Surrogate-model predictions

compound	theory	remark	result
NdSe(100) (Fm3̄m) deposited on Ti₂O₃(011̄2) (R3̄c)	surrogate r2SCAN+rVV10	-	work per unit area to separate the interface into two free surfaces 1.31 J/m²
ScB₂(101̄1) (P6/mmm) deposited on OsSb₂(110) (Pnnm)	surrogate r2SCAN+rVV10	this method failed a lab check: work of separation	work per unit area to separate the interface into two free surfaces 2.28 J/m²
VRh₃(100) (Pm3̄m) deposited on Cu₂ZnGeSe₄(001) (I4̄2m)	surrogate r2SCAN+rVV10	this method failed a lab check: work of separation	work per unit area to separate the interface into two free surfaces 2.46 J/m²
YCu₅(101̄0) (P6/mmm) deposited on CuSe₂(010) (Pnnm)	surrogate r2SCAN+rVV10	-	work per unit area to separate the interface into two free surfaces 2.94 J/m²
Cu₂SiSe₃(010) (Cc) deposited on CdTe(110) (F4̄3m)	surrogate r2SCAN+rVV10	-	work per unit area to separate the interface into two free surfaces 0.32 J/m²
BeS(110) (F4̄3m) deposited on LiZnP(110) (F4̄3m)	surrogate r2SCAN+rVV10	-	work per unit area to separate the interface into two free surfaces 0.32 J/m²
Li₃Sb(111) (Fm3̄m) deposited on Li₂Te(111) (Fm3̄m)	surrogate r2SCAN+rVV10	-	work per unit area to separate the interface into two free surfaces 0.82 J/m²
LiPb(101̄1) (R3̄m) deposited on Nb₅Se₄(110) (I4/m)	surrogate r2SCAN+rVV10	-	work per unit area to separate the interface into two free surfaces 1.09 J/m²
Pb(100) (Fm3̄m) deposited on TaMoN(001) (P4/nmm)	surrogate r2SCAN+rVV10	-	work per unit area to separate the interface into two free surfaces 1.13 J/m²
Pm-3m ErMg(110) on Pm-3m NbRh3(111)	surrogate r2SCAN+rVV10	-	work per unit area to separate the interface into two free surfaces 3.74 J/m²
In(110) (I4/mmm) deposited on TiSi₂(021) (Cmcm)	surrogate r2SCAN+rVV10	-	work per unit area to separate the interface into two free surfaces 1.37 J/m²
LaNi₂(100) (Fd3̄m) deposited on NbAs(103) (I4₁md)	surrogate r2SCAN+rVV10	-	work per unit area to separate the interface into two free surfaces 2.51 J/m²
ZrSi(010) (Cmcm) deposited on Ga₂AsP(100) (P4̄m2) [zincblende (110)]	surrogate r2SCAN+rVV10	this method failed a lab check: work of separation	work per unit area to separate the interface into two free surfaces 1.34 J/m²
MnAs(101̄0) (P6₃/mmc) deposited on SrH₂(100) (Pnma)	surrogate r2SCAN+rVV10	this method failed a lab check: work of separation	work per unit area to separate the interface into two free surfaces 1.01 J/m²
ZrMo₂(111) (Fd3̄m) deposited on CoSn(202̄1) (P6/mmm)	surrogate r2SCAN+rVV10	-	work per unit area to separate the interface into two free surfaces 4.03 J/m²
Nb₃Sn(111) (Pm3̄n) deposited on La₂GeI₂(0001) (R3̄m)	surrogate r2SCAN+rVV10	this method failed a lab check: work of separation	work per unit area to separate the interface into two free surfaces 0.8 J/m²
PtGe₂(101) (Pnnm) deposited on SnO₂(110) (P4₂/mnm)	surrogate r2SCAN+rVV10	this method failed a lab check: work of separation	work per unit area to separate the interface into two free surfaces 1.37 J/m²
Mo(100) (Im3̄m) deposited on RbBr(100) (Fm3̄m)	surrogate r2SCAN+rVV10	this method failed a lab check: work of separation	work per unit area to separate the interface into two free surfaces 0.45 J/m²
Ti₈Se₃(201̄) (C2/m) deposited on AlAs(110) (F4̄3m)	surrogate r2SCAN+rVV10	this method failed a lab check: work of separation	work per unit area to separate the interface into two free surfaces 2.66 J/m²
ZrC(100) (Fm3̄m) deposited on CdBr₂(0001) (P6₃mc) [4H polytype]	surrogate r2SCAN+rVV10	this method failed a lab check: work of separation	work per unit area to separate the interface into two free surfaces 0.44 J/m²
FeCo(110) (Pm3̄m) deposited on LaMg₃(100) (Fm3̄m)	surrogate r2SCAN+rVV10	-	work per unit area to separate the interface into two free surfaces 2.78 J/m²
ZrGe₂(010) (Cmcm) deposited on MnPt(110) (P4/mmm)	surrogate r2SCAN+rVV10	-	work per unit area to separate the interface into two free surfaces 3.74 J/m²
Mg(0001)/CuAl2-type Ta₂Si(101) stack	surrogate r2SCAN+rVV10	this method has passed no lab check, and failed one on pairs that react	reversible work per unit area to separate the interface into two free surfaces 2.22 J/m²
CaCd₂Sb₂(0001) (P3̄m1) deposited on SrTiO₃(100) (Pm3̄m)	surrogate r2SCAN+rVV10	-	work per unit area to separate the interface into two free surfaces 0.82 J/m²
PtIn₂(111) (Fm3̄m) deposited on Si₃Ge(110) (P4̄m2) [diamond structure (100)]	surrogate r2SCAN+rVV10	this method failed a lab check: work of separation	work per unit area to separate the interface into two free surfaces 1.76 J/m²
PtSn(101̄1) (P6₃/mmc) deposited on Ti₄O₅(100) (I4/m)	surrogate r2SCAN+rVV10	-	work per unit area to separate the interface into two free surfaces 2.88 J/m²
Pt₂Ge(101̄1) (P6̄2m) deposited on Ni₃Ge(100) (Pm3̄m)	surrogate r2SCAN+rVV10	-	work per unit area to separate the interface into two free surfaces 4.16 J/m²
MgTi₂O₅(110) (Cmcm) deposited on AgTaF₆(001) (P4₂/mcm)	surrogate r2SCAN+rVV10	-	work per unit area to separate the interface into two free surfaces 0.76 J/m²
IrSi(101) (Pnma) deposited on CuGaSe₂(101) (I4̄2d)	surrogate r2SCAN+rVV10	this method failed a lab check: work of separation	work per unit area to separate the interface into two free surfaces 1.29 J/m²
CoGe₂(110) (Cmce) deposited on K₂PtS₂(011) (Immm)	surrogate r2SCAN+rVV10	this method failed a lab check: work of separation	work per unit area to separate the interface into two free surfaces 1.03 J/m²
Ir(110) (Fm3̄m) deposited on PtCoO₂(011̄2) (R3̄m)	surrogate r2SCAN+rVV10	-	work per unit area to separate the interface into two free surfaces 3.15 J/m²
NbTe₄(100) (P4/mcc) deposited on CdBr₂(0001) (P6₃mc)	surrogate r2SCAN+rVV10	this method failed a lab check: work of separation	work per unit area to separate the interface into two free surfaces 0.24 J/m²